# Neural-network predictions for known or invented materials

Within ML-r2SCAN+U, LaCrTaO6 [P-31c] (remark: without LO-TO splitting) is found to have a maximum zone-center phonon frequency (no LO-TO splitting) of 761 cm-1. The point defect O_As in triclinic FeSi₄As₄ [P1] (defect formation energy minimized over growth conditions) was studied in ML-r2SCAN with HSE06 band edges (remark: further charges may be stable), where its defect formation energy with E_F halfway between the VBM and CBM equals 2.38 eV. Within ML-HSE06 with spin–orbit coupling, the In₀.₇₅Al₀.₂₅As/In₀.₅₆₂₅Al₀.₄₃₇₅As heterojunction on In₀.₆₂₅Al₀.₃₇₅As(001) (remark: this method failed a lab check) is found to have a conduction band offset E_c(second layer) − E_c(first layer) of 0.25 eV. Within an ML model of a dielectric-dependent hybrid with spin–orbit coupling, the β-Al₀.₇₅In₀.₅Ga₀.₇₅O₃/β-Al₀.₂₅In₀.₂₅Ga₁.₅O₃ heterojunction on β-In₀.₅Ga₁.₅O₃(001) (remark: this method failed a lab check) is found to have a valence band offset E_v(first layer) − E_v(second layer) of -0.01 eV. Within ML-B3LYP, monoclinic yttrium silver scandium oxide Y₇Ag₈ScO₁₆ [Cm] (remark: without LO-TO splitting) is found to have a maximum zone-center phonon frequency (no LO-TO splitting) of 639 cm-1. K2NHS2O6 [C2/c] was studied in ML-r2SCANh, where its ε_inf equals 2.22. Within ML-r2SCAN, orthorhombic intermetallic CaRh₆Au₆ [Immm] is found to have a ΔH_f of -0.10 eV per atom. the interface between Pd₅B₂ and β-Ga₂O₃ (100) was studied in ML-r2SCAN, where its interface energy E_int equals 1.59 J/m2.